Estimates, from a fitted model

# ML-estimated electron effective mass [m_e]; ML-estimated formation energy [eV/atom]
In0.39Al0.61N = 0.271 -1.0
Ag2Se0.99S0.01 = 0.199 -0.14
ClLa2O4Y = 0.88 -3.7
AsCdK = 0.071 -0.50
Cs7Cu3Cl13 = 6.4 -1.7
Pb0.96Ge0.04Se = 0.051 -0.49
Cr12Rb2S22Zn3 = 0.60 -1.0
Tb2SnS4.92Ho0.08 = 0.280 -1.7